Output of a DFT surrogate for known or invented materials (not calculations).

Ga2LuN3 (space group Cmc21), (100) surface by ML-r2SCAN meta-GGA => ionisation energy 4.91 eV
Si2B11P (space group Cm, #8) by ML-HSE06 hybrid DFT => predicted band gap 2.62 eV
Pd(110)/Bi4O7(100), lattice match 2 by ML-r2SCAN+rVV10 with HSE06 band edges (remark: this method failed a lab check) => Schottky barrier height for electrons 0.64 eV
amorphous La58Hf31Ta11 oxide by ML-r2SCAN meta-GGA (remark: a learned potential made the glass) => static dielectric constant 23.1
a-Al0.14Te0.62Se0.24 by ML-r2SCAN+rVV10 (remark: a learned potential made the glass) => formation energy relative to the pure elements -0.15 eV/atom
Pb3GeO5 (space group P21), Tm on Pb's site by ML-HSE06 hybrid DFT (remark: further charges may be stable; 4f levels left out) => (0/+) charge transition level above the VBM 3.20 eV
a-Sr0.45Si0.39H0.16 (ρ = 1.892 g/cm³) by ML-r2SCAN meta-GGA (remark: a learned potential made the glass) => static dielectric constant 14.0
BeGeP2 (space group C222, #21), (001) face by ML-r2SCAN meta-GGA => surface energy σ 1.18 J/m2